These calculated values have been blurred a little, so none is exact

2H-AlN, vacant Al site as a nearest neighbour of Ca occupying one Al site; approximate HSE06 (remark: Ca_Al–v_Al(+2) can rearrange into a lower defect; the host may rearrange around Ca_Al–v_Al(+2); Ca_Al–v_Al(+1) can rearrange into a lower defect; the host may rearrange around Ca_Al–v_Al(+1); Ca_Al–v_Al can rearrange into a lower defect); thermodynamic +2/+1 level above the valence band 0.49 eV
4H-SiC (space group P63mc), O interstitial adjacent to a single Ga atom replacing Si; approximate HSE06; (+1/0) level measured from the valence band maximum 1 eV